Machine-learning estimates, not calculations

With ML-estimated r²SCAN+rVV10, we obtain for a Li(110) [Im-3m]/HfW2(110) [Fd-3m] stack a W_sep of 2.3 J/m^2. With ML-estimated r²SCAN+rVV10, we obtain for I-42m Cu2HgSiTe4(001) on Fm-3m K2S(111) a W_sep of 0.47 J/m^2. Calculations on a LaZn(110) [Pm-3m]/Lu(0001) [P6_3/mmc] stack with ML-estimated r²SCAN+rVV10 yield a W_sep of 2.25 J/m^2. With ML-estimated r²SCAN+rVV10, we obtain for an Au(100) [Fm-3m]/NbSe2(0001) [P6_3/mmc] stack a W_sep of 1.25 J/m^2. Calculations on P63/mmc Zn(0001) on C2/m NbTe2(20-1) with ML-estimated r²SCAN+rVV10 yield a W_sep of 0.69 J/m^2. With ML-estimated r²SCAN+rVV10, we obtain for a Zr(10-10) [P6_3/mmc]/Lu(0001) [P6_3/mmc] stack a W_sep of 3.06 J/m^2. With ML-estimated r²SCAN+rVV10, we obtain for a HfIr3(111) [Pm-3m]/Zr3Al3C5(0001) [P6_3/mmc] stack a W_sep of 4.01 J/m^2. Calculations on a Rh(100) [Fm-3m]/TlErS2(0001) [R-3m] stack with ML-estimated r²SCAN+rVV10 (remark: this method failed a lab check: work of separation) yield a W_sep of 1.19 J/m^2. With ML-estimated r²SCAN+rVV10, we obtain for an YPd3(111) [Pm-3m]/TaGe2(0001) [P6_222] stack a W_sep of 3.12 J/m^2. Calculations on an In(110) [I4/mmm]/Nb2AlC(10-10) [P6_3/mmc] stack with ML-estimated r²SCAN+rVV10 yield a W_sep of 1.83 J/m^2. With ML-estimated r²SCAN+rVV10, we obtain for a Rb2PbCl6(110) [Fm-3m]/ScAlO3(001) [Pnma] stack a W_sep of 0.56 J/m^2. Calculations on a ThO2(110) [Fm-3m]/CaSnO3(01-12) [R-3] stack with ML-estimated r²SCAN+rVV10 yield a W_sep of 1.36 J/m^2.